Estimates from a network trained on simulations for possibly hypothetical materials (not calculations).

When Ta-Zr-Ti-O glass (cation ratio Ta:Zr:Ti = 52:29:19) is calculated with ML-r2SCAN+rVV10 (remark: a learned potential made the glass), the density is 6.53 g/cm³.